Machine-learning estimates, not calculations

anatase titanium dioxide, diffusion of interstitial As, triply positive by surrogate HSE → migration barrier 1.43 eV
4H-silicon carbide, vacancy-mediated vanadium diffusion on the Si sublattice, singly positive by surrogate HSE → migration barrier 5.44 eV
bixbyite scandium oxide, vacancy-mediated I diffusion on the O sublattice, singly positive by ML-predicted r²SCAN → migration barrier 3.15 eV
tetragonal zirconia, diffusion of interstitial Pt, net charge 0 by ML-estimated HSE → migration barrier 1.51 eV
germanium, vacancy-mediated Pd diffusion on the Ge sublattice, net charge 0 by estimated HSE → migration barrier 0.96 eV
silicon, diffusion of interstitial Ni, doubly positive by surrogate r²SCAN → migration barrier 0.57 eV